Output of a DFT surrogate for possibly hypothetical materials (not calculations):

an ML model of a dielectric-dependent hybrid + SOC run on SrZr0.25Hf0.75O3/BaHf0.75Ti0.25O3 (substrate: NdScO3(001)) (remark: this method failed a lab check) finished: valence band step from BaHf0.75Ti0.25O3 to SrZr0.25Hf0.75O3 = -0.24 eV
ML-r2SCAN+rVV10 run on Zn3GaBi14Pd6 [C2, #5], neutral missing bismuth atom, in the bismuth-rich limit finished: defect formation enthalpy ΔHf = 1.08 eV
ML-r2SCAN+rVV10 run on amorphous Si46Ge21Se33 (remark: a learned potential made the glass) finished: formation energy relative to the pure elements = -0.06 eV/atom
an ML model of the study of adsorption in HSE06 (starting from r2SCAN's structures) run on LiGe [C2], (30-1) surface finished: ΔE_O* (HSE06) = -0.73 eV
ML-DFT (r2SCAN) run on non-crystalline Zn34.7B12.2O53.1 (remark: a learned potential made the glass) finished: low-frequency dielectric constant = 10.2
ML-r2SCAN+rVV10 run on monoclinic Ga2O3(100) on a MnTiO3(01-12) substrate (remark: this method failed a lab check) finished: work of separation = 1.79 J m-2
ML-DFT (r2SCAN) run on Ba3Y2BeBi2S12 [C2/m], at 300 K finished: monoisotopic lattice thermal conductivity = 1.06 W/(m K)
ML-r2SCAN and HSE06 run on SrGd2Si3O10 [P21/m] finished: ε(0) = 9.8